Machine-learning estimates, not calculations

Calculations on fcc Pb(111) deposited on hexagonal Ru2B3(10-12) with ML-estimated r2SCAN+rVV10 yield a work per unit area to separate the interface into two free surfaces of 2.3 J m-2.